Approximate values: calculated results with some random noise added.

The n-type Schottky barrier that approximate r2SCAN+rVV10 with HSE06 band edges assigns to TiSi(110) (Pnma) deposited on TeO$_{2}$(100) (P4$_{1}$2$_{1}$2) (remark: this method failed a lab check: a barrier's change between two metals on one substrate) is 1.1 eV.
For reference, the approximate r2SCAN minimum computed energy of the pair at 3.92 Å relative to the pair at its shortest separation (total charge -1) for the complex formed by a Sr substitutional on Hf and a F substitutional on O in baddeleyite-type HfO$_{2}$ is about 0.60 eV.
The approximate PBE0 number for the pair binding energy for C$_\text{Si}$ (q = 0) + Mg$_\text{Si}$ (q = -2) → (C$_\text{Si}$–Mg$_\text{Si}$) (q = -2) (isolated defects minus complex) of the complex formed by a Mg substitutional on Si and a C substitutional on Si in β-Si$_{3}$N$_{4}$ is 0.16 eV.
According to approximate HSE06, the pair binding energy for neutral defects (isolated defects minus complex) for the complex formed by a Si substitutional on Ga and an Al substitutional on Ga in InGaZnO$_{4}$ (P2/m, ordered alloy phase) equals about -0.06 eV.
Going by approximate r2SCAN, the migration energy for two-dimensional diffusion in the (0 0 1) plane for Cl hopping between interstitial positions in ZrO$_{2}$ (P4$_{2}$/nmc, tetragonal, q = -1) (remark: The r2SCAN search in the smaller supercell gave a path whose top lies 0.7 eV above this path's highest saddle in that same cell; With this defect the whole of the smaller supercell can distort from the tetragonal structure, and fall in r2SCAN by 1.8 eV; The lowest form's or the saddle's largest moves, in the smaller cell and then in HSE06, add up to over 0.8 Å, so HSE06's value is less sure) should be 1.31 eV.
At the approximate r2SCAN (VASP, on a learned potential's structure, cutoff ev: 450, mesh ang: 32) level, the segregation energy normalized by the number of defects for a Σ3(111) grain boundary in Cu with O in hole 1 is about -0.2 eV.
Method: approximate HSE06; property: pair binding energy for neutral defects (isolated defects minus complex); structure: the complex formed by a H interstitial and a B substitutional on C in 4H-SiC (P6$_{3}$mc); value: about 3.43 eV.
